ML-r2SCAN gives the (130) surface of Sr2ZnHfO5 (Cmc21) a filled surface-state position with respect to the VB maximum of 0.300 eV.
ML-r2SCAN predicts that Cu1 Pd8 Pt2 (C2/m) has a predicted E_gap with SO coupling of 0.00 eV.
ML-r2SCAN+rVV10 gives rubidium monophosphide (P2₁2₁2₁) (absolute temperature 300 K) a median mean free path of heat carriers of 8.8 nm.
ML-r2SCAN+rVV10 predicts that C₇H₃FClN (P1̄) has a predicted direct band gap with SOC of 2.70 eV.
ML-r2SCAN+U gives La4 Lu1 O16 V3 (P2/c) a μ_0M_s of 0.009 T.
ML-r2SCAN predicts that Al4 Mo1 Sc2 Si2 (I4/mmm) has a Weiss temperature θW of 90 K.
ML-r2SCAN+U+rVV10 gives Co1 O3 Tl3 (Cmcm) a separation of the two highest valence bands in the VBM spin channel of 0.029 eV.
ML-r2SCAN+rVV10 predicts that Ba4 Hg2 Se3 Te3 (R3) has an elastic constant C33 of 53 GPa.